Task: estimate the ML-r2SCAN+rVV10 shifted to the HSE06 gap result for triclinic Se10H8CoB2O6Mo2 (space group No. 2).
Answer: absorption coefficient at 589 nm from direct transitions 0.4 per μm

Task: estimate the ML-r2SCAN+rVV10 result for rhombohedral Ra3MoNpS6 (space group No. 167).
Answer: c-axis electron effective mass 1.51 m_e

Task: estimate the ML-r²SCAN result for monoclinic P2Ti2O9 (space group No. 9) (at 300 K).
Answer: frequency ω at which the normalized cumulative κL reaches 50% 70.2 cm-1

Task: estimate the ML-r²SCAN result for La2RhAs3 (space group Fm-3m).
Answer: ε2^inter(3 eV) 10.8